Estimated by a model fitted to DFT

According to estimated HSE06 hybrid DFT, a Sn–P defect pair (Sn_Si–P_O) in alpha-quartz SiO2 in #154 has a binding energy (positive if they attract) (between neutral defects) of 1.01 eV.

At the surrogate HSE06 hybrid DFT level, a C–Si defect pair (C_i–Si_Hf) in monoclinic HfO2 in #14 shows a binding energy (positive if they attract) (Si_Hf(-2) + C_i(-2) → Si_Hf–C_i(-4)) of 0.85 eV.

At the surrogate HSE06 hybrid DFT level, a Mg–B defect pair (Mg_C–B_C) in β-SiC (remark: shallow levels aren't counted) shows a transition level above valence band (-1/-2) of 1.99 eV.

At the surrogate HSE06 hybrid DFT level, a H–Te defect pair (H_i–Te_O) in zincite (ZnO) (remark: shallow levels aren't counted) shows a transition level above valence band (+2/+1) of 0.01 eV.

According to ML-estimated HSE06 hybrid DFT, In on B's site next to N on B's site in h-BN in P63/mmc has a binding energy (positive if they attract) (In_B(0) + N_B(0) → In_B–N_B(0)) of 0.92 eV.

At the ML-HSE06 hybrid DFT level, an O–Zr defect pair (O_i–Zr_Al) in wurtzite AlN shows a binding energy (positive if they attract) (between neutral defects) of 2.38 eV.

According to ML-HSE06 hybrid DFT, a Na–Fe defect pair (Na_i–Fe_Al) in sapphire (Al2O3) has a binding energy (positive if they attract) (between neutral defects) of 4.57 eV.

According to estimated HSE06 hybrid DFT, an O–Sr defect pair (O_i–Sr_Ga) in beta-Ga2O3 (remark: shallow levels aren't counted) has a transition level above valence band (-1/-3) of 3.49 eV.